Estimates, from a fitted model

For each compound: ML-estimated energy gap [electronvolts]; ML-estimated melting temperature [kelvin]; ML-estimated volume per atom [Å³ per atom]; ML-estimated Debye temperature θ_D [K]; ML-estimated highest phonon frequency [wavenumbers]
OsZnCa₂O₆ = 0.77 1645 11.5 420 730
HoB0.9Cr0.1O3 = 4.31 2038 11.2 500 1300
PtS₁.₉₂O₀.₀₈ = 0.93 1254 18.4 250 390
Nb0.6Ta1.4Tl4Te11 = 0.49 868 33 120 230
TlIn₀.₄₂K₀.₅₈Se₂ = 1.54 856 29 140 230
Ta₃Li₃B₂O₁₂ = 4.57 1691 10.7 490 1300
PO2F = 8.15 416 14.1 270 1300
FSnS₃ (P2₁/c, No. 14) = 2.29 617 23 210 520
Ba₀.₂Ca₁.₈Bi = 0.32 1698 33 210 220
Cu1.3Co0.5Se = 0.85 1033 16.0 230 260
Tm0.9Lu0.1PO4 = 8.45 1899 11.7 500 1100
Cs3Sb0.01As0.99 = 0.90 782 45 110 120
VCd₀.₀₄Zn₁.₉₆N₃ = 2.12 1564 11.6 500 850
Rb₃In₀.₂Au₁.₈Cl₁₁ = 1.99 604 29 130 350
AgNaSe = 1.17 1153 22 210 180
CdH₄C₅S₂N₅ = 4.00 469 13.6 210 3300
Ba1.5Co0.5TeO5 = 2.84 1745 14.2 340 760
MnHI = 3.64 879 22 180 1000
BaAg₁.₆Bi₀.₄SnSe₄ = 1.34 1093 28 170 230
BiSF = 1.73 936 20 200 350
FeAlZnO₄ = 2.44 1786 10.1 640 730
BiSrSe₃ = 0.71 1204 29 180 170
Ba₂NO₄H = 3.50 1040 15.5 240 2300
AsHg₃S₃.₆ClSe₀.₄ (P6₃mc, No. 186) = 2.34 803 24 160 400